Rough figures, taken from calculations and perturbed at random

Crystal & Symmetry & Case & Functional & Remark & Result \\
\hline
4H-SiC & - & complex of a V_Si vacancy and a vacant Si site & approximate HSE06 & v_Si–v_Si(0) can rearrange into a lower defect; v_Si–v_Si(-1) can rearrange into a lower defect; the host may rearrange around v_Si–v_Si(-1) & position of the 0/-1 level above the VBM 1.43 eV \\
α-Al2O3 & - & Cl_O-V_Al complex & approximate HSE06 & Cl_O–v_Al can rearrange into a lower defect & ε(-1/-2) above the valence band maximum 2.04 eV \\
monoclinic HfO2 & - & Ca substituting for Hf & approximate HSE06 & the host may rearrange around Ca_Hf(0) & 0/-2 thermodynamic level (from VBM) 1.6 eV \\
InGaZnO4 & P2/m & N occupying one O site immediately neighbouring a single Al atom replacing Ga, an ordered alloy & approximate HSE06 & - & 0/-1 level relative to the VBM 2.06 eV \\